# Machine-learning estimates for materials that may not exist

Compound; Space group; Method; Shear modulus [GPa]
La3Se4; No. 166; ML-r2SCAN; 15